Machine-learning estimates, not calculations

film of ErMg(110) on LaCu₂(101̄1) by ML-estimated r²SCAN+rVV10 => work of separation 2.15 J/m²
film of YPt₂(111) on Al₂TiO₅(010) by ML-estimated r²SCAN+rVV10 (remark: this method failed a lab check: work of separation) => work of separation 1.83 J/m²
film of Ir₃Si(001) on V(110) by ML-estimated r²SCAN+rVV10 => work of separation 6.64 J/m²
film of VN(100) on RuO₂(110) by ML-estimated r²SCAN+rVV10 => work of separation 2.14 J/m²
film of orthorhombic CsPbBr₃(010) on ZnSe(110) by ML-estimated r²SCAN+rVV10 => work of separation 0.42 J/m²
film of NaF(100) on CdGeAs₂(110) by ML-estimated r²SCAN+rVV10 => work of separation 0.22 J/m²
film of ZrW₂(111) on tetragonal YSi₂(001) by ML-estimated r²SCAN+rVV10 => work of separation 4.29 J/m²
Pm-3m RuAl(100) on Fm-3m Co(110) by ML-estimated r²SCAN+rVV10 => work of separation 4.29 J/m²
film of HoTl(110) on AlInN₂(100) [wurtzite (11-20)] by ML-estimated r²SCAN+rVV10 (remark: this method failed a lab check: work of separation) => work of separation 2.24 J/m²
film of SrMg₂N₂(0001) on BeSe(110) by ML-estimated r²SCAN+rVV10 => work of separation 0.43 J/m²
film of Al(111) on Co₂FeAl(111) by ML-estimated r²SCAN+rVV10 => work of separation 4.27 J/m²
film of AgSbF₆(110) on MnF₂(100) by ML-estimated r²SCAN+rVV10 => work of separation 0.47 J/m²
film of LuIr₂(110) on NdHg(110) by ML-estimated r²SCAN+rVV10 => work of separation 3.47 J/m²
film of Mo₃Al₂C(100) on Hf₂S(101̄2) by ML-estimated r²SCAN+rVV10 => work of separation 3.87 J/m²
film of hexagonal NbN(101̄0) on CaZnF₄(001) by ML-estimated r²SCAN+rVV10 (remark: this method failed a lab check: work of separation) => work of separation 0.71 J/m²
film of Ba₂ZrO₄(001) on PrOBr(001) by ML-estimated r²SCAN+rVV10 => work of separation 0.31 J/m²
P4/mmm FePd(101) on P63mc BeO(0001)B by ML-estimated r²SCAN+rVV10 (remark: this method failed a lab check: work of separation) => work of separation 1.28 J/m²
film of Ta₃B₂(100) on SiC(110) (F4̄3m) by ML-estimated r²SCAN+rVV10 (remark: this method failed a lab check: work of separation) => work of separation 3.82 J/m²
Fm-3m LiCl(100) on P41212 SiO2(001) by ML-estimated r²SCAN+rVV10 => work of separation 1.24 J/m²
P4/nmm InBi(102) on P63mc AlN(11-20) by ML-estimated r²SCAN+rVV10 (remark: this method failed a lab check: work of separation) => work of separation 0.74 J/m²
film of YPd₃(111) on Ca₂SnO₄(010) by ML-estimated r²SCAN+rVV10 (remark: this method failed a lab check: work of separation) => work of separation 2.12 J/m²
film of CuInSe₂(110) on CsBr(110) by ML-estimated r²SCAN+rVV10 => work of separation 0.35 J/m²
film of Nb₃Te₄(101̄0) on RhSi(100) by ML-estimated r²SCAN+rVV10 => work of separation 1.62 J/m²
film of Hf₂S(101̄2) on Y₂Ge₂O₇(001) by ML-estimated r²SCAN+rVV10 (remark: this method failed a lab check: work of separation) => work of separation 2.21 J/m²
film of SrHfO₃(101) on Ba₂ZrO₄(001) by ML-estimated r²SCAN+rVV10 => work of separation 2.75 J/m²
film of YSF(0001) on Ge(111) by ML-estimated r²SCAN+rVV10 => work of separation 0.74 J/m²
film of LaCuO₃(101̄4) on YB₁₂(110) by ML-estimated r²SCAN+rVV10 => work of separation 4.46 J/m²
film of NbSe₂(0001) on PtSn(101̄1) by ML-estimated r²SCAN+rVV10 => work of separation 1.22 J/m²
film of ZrB₁₂(100) on KF(100) by ML-estimated r²SCAN+rVV10 (remark: this method failed a lab check: work of separation) => work of separation 0.7 J/m²
I41md TaP(001) on R-3c IrF3(10-14) by ML-estimated r²SCAN+rVV10 (remark: this method failed a lab check: work of separation) => work of separation 4.46 J/m²
film of TbTe(100) on Cs₂P₃(111) by ML-estimated r²SCAN+rVV10 (remark: this method failed a lab check: work of separation) => work of separation 0.42 J/m²
film of Co₂MnGa(110) on InGaO₃(0001) by ML-estimated r²SCAN+rVV10 (remark: this method failed a lab check: work of separation) => work of separation 1.86 J/m²